Estimates, from a fitted model

Columns: ML-estimated E_g [eV]; ML-estimated thermal conductivity [W/(m K)]; ML-estimated enthalpy of formation from the elements [eV per atom]
Cs0.72Rb0.28SnI3 = 1.4 0.295 -1.00
As₀.₉Sn₀.₁ = 0.75 3.41 -0.01
Ba₈B₂IrO₁₄ [C2/m] = 1.1 1.51 -2.75
copper silver gallium selenide (Cu₀.₉₆Ag₀.₀₄GaSe₂) = 1.7 3.65 -0.57
hafnium manganese sulfide (Hf₀.₂₇₆Mn₀.₆₄₄S) = 1.6 2.38 -1.28
AsPO [P2₁/c] = 2.3 7.3 -0.86
CdSrSO = 2.8 2.84 -1.93
cesium copper chloride (Cs₃CuCl₅) [Pbca] = 2.3 0.65 -1.79
zinc cadmium sulfide (Zn₀.₀₃Cd₀.₉₇S) = 2.5 9.0 -0.79
sodium tin tantalum sulfide (NaSnTaS₅) = 1.5 1.15 -0.92
cobalt nickel titanium oxide (Co₀.₆₇Ni₀.₃₃TiO₃) = 2.2 3.19 -2.49
LaO₀.₇Li₀.₀₄H₁.₅₆ = 2.8 2.76 -1.76
InAg1.75Sb5.75Se5.5S5.5 = 1.2 0.61 -0.29
potassium rubidium oxide (K₀.₈Rb₀.₂O₂) = 1.8 1.14 -0.96
Ag2Te0.7S0.3 = 0.25 0.235 -0.11
AsAu₂S₂ [I4₁/amd] = 1.6 1.18 -0.07
lanthanum niobium tantalum oxide (LaNb₂.₂₅Ta₀.₇₅O₉) = 3.4 1.59 -3.14
Mn₃Ca₄Se₉Cl₂ = 1.4 1.38 -1.42
AlBr₃F₆ = 3.1 1.54 -1.83
B₄CO₄ = 6.9 34.0 -2.05
Ge₀.₉₅Si₀.₀₅S = 1.7 1.61 -0.36
BiAg₂AsSe₅ = 0.8 0.382 -0.19
lead mercury sulfide (Pb₀.₉₃Hg₀.₀₇S) = 0.63 1.01 -0.47
In₂Na₂SiTe₆ = 1.8 0.67 -0.55
strontium zinc nitride (Sr₀.₉Zn₂.₁N₂) = 1.6 6.9 -0.49
Li3GaP2 = 2.2 6.1 -0.74
cesium silver bismuth selenide (CsAg₂BiSe₃) [P2₁/c] = 1.1 0.208 -0.52
Bi₁₃Na₉S₆O₁₈ = 2.0 1.35 -1.30
chromium bismuth sulfide (Cr₄Bi₄S₁₁) = 0.62 1.09 -0.61
KFeTe₂Se₈ = 1.2 0.80 -0.28
Ce₈As₂S₁₅ = 2.1 1.09 -2.02
MgAg₂Sn₀.₇Si₀.₃Se₄ = 1.7 0.458 -0.56